These calculated values have been blurred a little, so none is exact.

Evaluating the binding energy of the complex for neutral pair from neutral constituents (energy released on pairing) for In on Si's site next to interstitial Cu in diamond cubic Si (Fd-3m) with approximate DFT-HSE06 gives about 1.03 eV.
The approximate DFT-HSE06 functional places the binding energy of the complex for neutral pair from neutral constituents (energy released on pairing) for Cu on Zn's site next to F on O's site in wurtzite ZnO (P63mc) at about 0.9 eV.
With the approximate DFT-HSE06 functional, the binding energy of the complex for neutral pair from neutral constituents (energy released on pairing) for a fluorine-for-oxygen substitution neighboring a silicon-for-scandium substitution in cubic scandia (Ia-3, cubic) works out to 0.89 eV.
Next is a lanthanum-for-hafnium substitution neighboring a nitrogen-for-oxygen substitution in zircon-type hafnium silicate, where approximate DFT-HSE06 puts the binding energy of the complex for neutral pair from neutral constituents (energy released on pairing) at 1.6 eV.
Within approximate DFT-HSE06, the binding energy of the complex for neutral pair from neutral constituents (energy released on pairing) for Si on Ge's site next to a vacancy of Ge in alpha-quartz GeO2 (P3121) (remark: Si_Ge–v_Ge(0) has rearranged away from the named sites; the host may rearrange around Si_Ge–v_Ge(0); Si_Ge–v_Ge can rearrange into a lower defect; v_Ge can rearrange into a lower defect) comes to about 0.10 eV.
Approximate DFT-HSE06 puts the binding energy of the complex for neutral pair from neutral constituents (energy released on pairing) for S on N's site next to S on N's site in BN (F-43m) at 0.68 eV.
The approximate DFT-HSE06 number for the binding energy of the complex for neutral pair from neutral constituents (energy released on pairing) of a boron-for-aluminum substitution neighboring a zirconium-for-aluminum substitution in aluminum nitride is 0.17 eV.
Here the binding energy of the complex for neutral pair from neutral constituents (energy released on pairing) for a strontium-for-zirconium substitution neighboring a tantalum-for-zirconium substitution in monoclinic zirconium dioxide (remark: the host may rearrange around Sr_Zr(0)) is given by approximate DFT-HSE06 as about 3.88 eV.
The binding energy of the complex for neutral pair from neutral constituents (energy released on pairing) that approximate DFT-HSE06 assigns to Mg on Si's site next to interstitial Cu in α-quartz SiO2 (P3221) (remark: Mg_Si–Cu_i(0) can rearrange into a lower defect; Mg_Si–Cu_i can rearrange into a lower defect; the host may rearrange around Mg_Si(0)) is 8.20 eV.
The binding energy of the complex for neutral pair from neutral constituents (energy released on pairing) for a chlorine-for-oxygen substitution neighboring a fluorine-for-oxygen substitution in corundum (aluminum oxide), according to approximate DFT-HSE06, is about 2.3 eV.
We consider an aluminum-for-lanthanum substitution neighboring an yttrium-for-lanthanum substitution in hexagonal lanthana (P-3m1, trigonal), for which the approximate DFT-HSE06 binding energy of the complex for neutral pair from neutral constituents (energy released on pairing) is 0.1 eV.
Property: binding energy of the complex for neutral pair from neutral constituents (energy released on pairing); system: substitutional aluminum neighboring substitutional carbon in silicon; approximate DFT-HSE06 value: about 0.53 eV.
The approximate DFT-HSE06 prediction for the binding energy of the complex for neutral pair from neutral constituents (energy released on pairing) of a strontium-for-hafnium substitution neighboring a tantalum-for-hafnium substitution in hafnia (Pca21, orthorhombic) is 4.33 eV.
For a sulfur monovacancy neighboring a hydrogen interstitial defect in zinc-blende ZnS (F-43m, cubic), the binding energy of the complex for neutral pair from neutral constituents (energy released on pairing) at the approximate DFT-HSE06 level of theory is 1.91 eV.
The approximate DFT-HSE06 functional places the binding energy of the complex for neutral pair from neutral constituents (energy released on pairing) for an oxygen-for-nitrogen substitution neighboring an aluminum monovacancy in aluminum nitride (remark: v_Al can rearrange into a lower defect) at about 5.05 eV.
Question: For Li on Zn's site next to N on O's site in InGaZnO4 (P2/m, an ordered alloy), what is the binding energy of the complex for neutral pair from neutral constituents (energy released on pairing) in approximate DFT-HSE06? Answer: 0.27 eV.
The approximate DFT-HSE06 result for the binding energy of the complex for neutral pair from neutral constituents (energy released on pairing) of an iron-for-gallium substitution neighboring an indium-for-gallium substitution in monoclinic gallium(III) oxide is 0.16 eV.
